Machine-learned estimates follow: all values approximate what the named method would give, and none is a calculation or measurement. Some random noise has been added.

[ML-predicted HSE06] The binding energy for rutile GeO2 with Sn on the Ge sublattice sitting right next to Ca on the Ge sublattice (remark: all defects neutral) is -0.07 eV.
The entry for the nearest-neighbour pair of Br substituting for O and the Re_Zr substitutional defect in zircon, ZrSiO4 records the ML-predicted HSE06 pair binding energy (neutral charge states, negative if unbound) as 4.8 eV.
Here the binding energy (drop in energy from two distant neutral defects to one neutral pair) for an extra C atom between lattice sites adjacent to a single Zn interstitial in fluorite CaF2 is given by ML-predicted HSE06 as about 4.15 eV.
Note that the ML-predicted HSE06 binding energy (neutral pair relative to its separate neutral parts, positive if bound) for a defect pair in bulk hexagonal BN with interstitial Cr next to one Ru atom in an interstitial position is 1.44 eV.
Density functional theory with ML-predicted HSE06 puts the pairwise binding energy for the N interstitial and one Re atom in place of a host La atom in adjacent positions in the La2O3 lattice (remark: all defects neutral) at 3.9 eV.
If you need the pair binding energy for a defect pair in SiC (F-43m) with Br occupying one C site next to Ag at an interstitial site (remark: all defects neutral), ML-predicted HSE06 gives 1.05 eV.
Using ML-predicted HSE06, we find that the defect-defect binding energy for the nearest-neighbour configuration of an extra C atom between lattice sites and one Al atom in place of a host La atom in La2O3 (P-3m1) (remark: all defects neutral) is about 2.1 eV.
The defect-defect binding energy that ML-predicted HSE06 assigns to N substituting for Se in the first coordination shell of a single As atom replacing Se in monolayer MoSe2 (remark: all defects neutral) is 0.7 eV.
ML-predicted HSE06 predicts the pair binding energy (neutral charge states, negative if unbound) for the first-neighbour pair formed by an added Li atom on top of the layer and a single H atom replacing Se in monolayer MoSe2 to be 1.25 eV.
The predicted neutral-pair binding energy (positive when the pair is more stable than its separate neutral parts) for a complex of one W atom in an interstitial position and Cl on the P sublattice at nearest-neighbour separation in GaP, using ML-predicted HSE06, is 0.7 eV.
For a system consisting of ZrSiO4 with the Co_i defect sitting right next to substitutional Co on the Si site, the ML-predicted HSE06 neutral-pair binding energy is 5.3 eV.
ML-predicted HSE06 | the Ru_i defect immediately neighbouring the Pt_Sn substitutional defect in rutile SnO2 | pair binding strength (energy by which the neutral pair lies below its separate neutral constituents) | about 2.2 eV
According to ML-predicted HSE06, the defect-pair binding energy (all species neutral, positive for attraction) for the Sb-on-O substitution and one F atom in an interstitial position side by side in cuprite Cu2O equals about -0.1 eV.
The ML-predicted HSE06 value of the pair binding energy (energy of the isolated neutral defects minus that of the neutral pair) for an interstitial Hf atom directly beside one P atom in place of a host Hf atom in monoclinic HfO2 is about 5.2 eV.
The ML-predicted HSE06 result for the defect binding energy (pair and separate parts all uncharged, positive means bound) of one N atom in place of a host O atom as a nearest neighbour of an extra Cu atom between lattice sites in Sc2O3 (Ia-3) is 4.0 eV.
Q: What is the ML-predicted HSE06 pair dissociation energy (energy needed to split the neutral pair into isolated neutral defects) for the first-neighbour pair formed by Br on the S sublattice and an extra Mn atom on the monolayer in monolayer MoS2? A: 2.2 eV.
At the ML-predicted HSE06 level, the binding energy (energy released when two neutral defects form a neutral pair) for a pair of adjacent defects in quartz-type GeO2 comprising substitutional N on the O site and Bi occupying one O site is 2.5 eV.
